Estimates from a network trained on simulations for known or invented materials (not calculations).

compound, symmetry, functional, remark, predicted band gap [eV]
Hf3Zr9Ni16Sb8As8, "P-1, triclinic", ML-HSE06, -, 0.07
Ca2(AsO4)Br, "P212121, orthorhombic", ML-HSE06, -, 5.42
TiOF2 (titanium oxyfluoride), "Immm, orthorhombic", ML-HSE06, -, 4.06
SrZn3F8, P-1, ML-GW (G₀W₀@r2SCAN), -, 8.55
Al3VO7, R3m, ML-HSE06, -, 4.92
NaLuPd6O8 (sodium lutetium palladium oxide), "P4/mmm, tetragonal", ML-HSEsol, -, 0.37
Ni3Ag3Sn2As5 (nickel silver tin arsenide), "Imma, orthorhombic", ML-HSE06, -, 0.00
KAgCO3 (potassium silver carbonate), "Pcca, orthorhombic", ML-HSE06, -, 3.84
Rb2KBP2, "C2/m, monoclinic", ML-HSE06, -, 2.48
chalcopyrite MgSnSb2, -, ML-GW (G₀W₀@HSE06), -, 1.17
Na2Pb(SeH)6, "R-3, rhombohedral", ML-HSE06, -, 1.37
NdAsS, I4/mmm, ML-HSE06, 4f levels left out, 0.00